Estimated by a model fitted to DFT

Fm-3m K2Pt(111) on Fm-3m Li2Te(111) was studied in ML-estimated r²SCAN+rVV10, where its work of separation equals 0.44 J/m².
TiRu(110)/FePd(001) was studied in ML-estimated r²SCAN+rVV10, where its work of separation equals 4.7 J/m².
Within ML-estimated r²SCAN+rVV10, SrZn2P2(0001)/MgPSe3(0001) is found to have a work of separation of 0.29 J/m².
P4/mmm CuAu(001) on Pnma La2TiO5(100) was studied in ML-estimated r²SCAN+rVV10 (remark: this method failed a lab check: work of separation), where its work of separation equals 1.44 J/m².
Within ML-estimated r²SCAN+rVV10, Ti4O5(101)/CuS(0001) is found to have a work of separation of 4.08 J/m².
TaSe3(001)/SiGe(110) was studied in ML-estimated r²SCAN+rVV10 (remark: this method failed a lab check: work of separation), where its work of separation equals 0.98 J/m².
Hf5Ge3(10-10)/YSe(100) was studied in ML-estimated r²SCAN+rVV10, where its work of separation equals 1.99 J/m².
Fe(110)/CaZn2P2(10-11) was studied in ML-estimated r²SCAN+rVV10 (remark: this method failed a lab check: work of separation), where its work of separation equals 2.24 J/m².
Within ML-estimated r²SCAN+rVV10, LaCd(110)/FePd(001) is found to have a work of separation of 3.03 J/m².
Within ML-estimated r²SCAN+rVV10, Im-3m Mo(111) on R-3m Sr2NI(10-14) (remark: this method failed a lab check: work of separation) is found to have a work of separation of 1.65 J/m².
the TiSi(210)/Ni(001) interface was studied in ML-estimated r²SCAN+rVV10 (remark: this method has passed no lab check, and failed one on pairs that react), where its work of separation equals 4.59 J/m².
Pm-3m TbHg(110) on Pnma MoGe2(001) was studied in ML-estimated r²SCAN+rVV10, where its work of separation equals 2.75 J/m².
Within ML-estimated r²SCAN+rVV10, Au(111)/Nb3Ge(111) is found to have a work of separation of 3.37 J/m².
Ta3AlC2(0001)/WSi2(001) was studied in ML-estimated r²SCAN+rVV10, where its work of separation equals 4.7 J/m².
Within ML-estimated r²SCAN+rVV10, CoAl(110) on TiSi(001) (FeB structure) (remark: this method has passed no lab check, and failed one on pairs that react) is found to have a work of separation of 3.09 J/m².
Fm-3m Cu(100) on P63/mmc Nb2AlC(0001) was studied in ML-estimated r²SCAN+rVV10, where its work of separation equals 4.22 J/m².